Pd3Sc (Pm-3m, #221)
functional: ML-DFT-r2SCAN
elastic constant C44: 85 GPa

TbSc2Ge4 (Immm)
functional: ML-DFT-r2SCAN
elastic constant C44: 42 GPa

Co2MnNb2Sb (I-42d, #122)
functional: ML-DFT-r2SCAN
elastic constant C44: 89 GPa

BaSrLaIrO6 (Pc)
functional: ML-DFT-r2SCAN
elastic constant C44: 44 GPa

Ca2CuN2Ni (Pmmm, #47)
functional: ML-DFT-r2SCAN
elastic constant C44: 42 GPa

Cu2O7Ta2 (P-1, #2)
functional: ML-r²SCAN+U
elastic constant C44: 50 GPa

CrNb2V3 (R-3m, #166)
functional: ML-DFT-r2SCAN
elastic constant C44: 69 GPa

AuMoRh (Imm2, #44)
functional: ML-DFT-r2SCAN
elastic constant C44: 111 GPa

LaVO4 (I41/a)
functional: ML-DFT-r2SCAN
elastic constant C44: 48 GPa

CaF6FeNi (P1, #1)
functional: ML-r²SCAN+U
elastic constant C44: 34 GPa

Ag5Al5Mg2 (Amm2, #38)
functional: ML-DFT-r2SCAN
elastic constant C44: 36 GPa

Co2In2Rh11Sr2 (Fmm2, #42)
functional: ML-DFT-r2SCAN
elastic constant C44: 51 GPa